Estimates for ideal, clean interfaces

formula; functional; interface separation energy [J/m2]
LuMg (110) deposited on NdHg (111); estimated r2SCAN+rVV10; 2